Surrogate-model predictions (not first-principles results):

We ran ML-r²SCAN+rVV10 on Ac5InCo9Bi3B4 [Cmcm] and found that its ΔEf is -0.3 eV atom⁻¹.
When Mn₁₁Sb₃ [Amm2, No. 38] is calculated with ML-r²SCAN, the plasma frequency ωp is 2.3 eV.
When PtNi2Ga5 [I4/mmm] is calculated with ML-r²SCAN, the ΔEf is -0.3 eV atom⁻¹.
When SiBi₂Pb₅S₁₀ [P4bm, No. 100] is calculated with ML-r²SCAN+rVV10, the electron effective mass m* is 0.4 m₀.
When the interface of In₀.₁₈₇₅Ga₀.₈₁₂₅As with GaAs, (001) orientation, at the in-plane lattice constant of GaP is calculated with ML-HSE06 + SOC (remark: this method failed a lab check), the conduction-band edge of GaAs above that of In₀.₁₈₇₅Ga₀.₈₁₂₅As is 0.2 eV.
We ran ML-r²SCAN on the HfIr₃/CdSe (0001) contact and found that its interfacial energy γ is 0.8 J/m^2.
We ran ML-r²SCAN+rVV10 on thallium(I) acetylacetonate [Iba2, No. 45] and found that its shear modulus is 7 GPa.
We ran ML-r²SCAN on YMgPd4 [P-1] and found that its resistivity ρ at 300 K is 14 μΩ cm.
We ran ML-HSE on MgMnY₄S₈ [R3m, No. 160] and found that its estimated energy band gap is 2.8 eV.
When the interface of Hg₀.₃₇₅Cd₀.₁₂₅Mg₀.₅Te with Cd₀.₂₅Mg₀.₇₅Te, (110) orientation, at the in-plane lattice constant of CdTe is calculated with ML-HSE06 + SOC (remark: this method failed a lab check), the conduction-band edge of Cd₀.₂₅Mg₀.₇₅Te above that of Hg₀.₃₇₅Cd₀.₁₂₅Mg₀.₅Te is 0.7 eV.
When the interface of Al₀.₉₃₇₅Ga₀.₀₆₂₅As with In₀.₈₁₂₅Ga₀.₁₈₇₅P, (001) orientation, at the in-plane lattice constant of GaAs₀.₁₈₇₅P₀.₈₁₂₅ is calculated with ML-HSE06 + SOC (remark: this method failed a lab check), the conduction-band edge of In₀.₈₁₂₅Ga₀.₁₈₇₅P above that of Al₀.₉₃₇₅Ga₀.₀₆₂₅As is 0.0 eV.
When Pmc21 AlGaN2(100) [wurtzite (11-20)] on R-3c Fe2O3(0001) is calculated with ML-r²SCAN+rVV10 (remark: this method failed a lab check), the work of separation is 2.8 J/m^2.
When bilayer TaPtS5 is calculated with ML-r²SCAN+rVV10 (remark: this method failed a lab check), the work of separation is 0.34 J/m^2.
We ran ML-r²SCAN on AlCoPdAu [P4mm, No. 99] and found that its shear modulus is 52 GPa.
When Sc vacancy in Sc2ZnZrO6 [R3] (in the growth that favours it most) is calculated with ML-r²SCAN with HSE06 band edges (remark: further charges may be stable), the midgap formation energy is 0.7 eV.
We ran ML-r²SCAN on CrNbB [P4/mbm] and found that its ΔEf is -0.4 eV atom⁻¹.
When the (001) face of La₂U₂PRhS₂ [I4̄m2, No. 119] is calculated with ML-r²SCAN+rVV10, the specific surface energy is 1.0 J/m^2.
When Tl₃Li₂PuCl₉ [P3̄m1, No. 164] is calculated with ML-HSE, the estimated energy band gap is 1.9 eV.
When GaHfSbO6 [P21/c] is calculated with ML-HSE, the ΔEf is -2.3 eV atom⁻¹.
We ran ML-r²SCAN with HSE06 band edges on the Sr₅Si₃/GaN (0001̄) contact (remark: this method failed a lab check) and found that its Schottky barrier Φn is 1.4 eV.
We ran ML-r²SCAN+rVV10 on amorphous Te-S-Li (19 at.% S and 5 at.% Li, balance Te) (remark: a learned potential made the glass) and found that its Young's modulus E is 19 GPa.
When the YRh/ZnTe (001) contact is calculated with ML-r²SCAN, the interfacial energy γ is -0.2 J/m^2.
When FeCr3TiS8 [P-1] is calculated with ML-r²SCAN and PBEsol+U, the electronic dielectric constant is 17.
We ran ML-r²SCAN and r²SCAN+rVV10 on NaLiHgI₄ [I4̄2m, No. 121] and found that its electronic dielectric constant is 3.9.
We ran ML-r²SCAN+rVV10 with HSE06 band edges on the Pb (100)–ML SnSe interface (remark: this method failed a lab check) and found that its Schottky barrier Φn is 0.6 eV.
When amorphous SiYZrON (24.1 at.% Si, 10.8 at.% Y, 5.2 at.% Zr, 29.9 at.% O and 29.9 at.% N) is calculated with ML-r²SCAN (remark: a learned potential made the glass), the low-frequency dielectric constant is 13.
We ran ML-r²SCAN on La₄Pt₂Sb [I4₁/amd, No. 141] and found that its estimated energy band gap is 0.0 eV.
We ran ML-r²SCAN on the (110) face of Ta₂Cr₃ [I4/mmm, No. 139] and found that its work function Φ is 4.7 eV.
When the (001) face of BaHfWO₆ [Cmmm, No. 65] (from the bulk band edges) is calculated with ML-r²SCAN, the E_vac − E_VBM is 4.4 eV.
When Hᵢ in kesterite Cu₂BeSnS₄ (at the allowed chemical potentials that minimize its formation energy) is calculated with ML-r²SCAN with HSE06 band edges (remark: further charges may be stable), the midgap formation energy is 1.7 eV.
When the Mo₂N/ZnO (101̄0) contact is calculated with ML-r²SCAN, the interfacial energy γ is 1.1 J/m^2.
We ran ML-r²SCAN+rVV10 on Ca₂In₅Bi₅ [C2/m, No. 12] and found that its compression modulus is 39 GPa.